1L InSe/ZrTe2 by ML-r2SCAN+rVV10 => W_ad (unrelaxed) 0.3 J m⁻²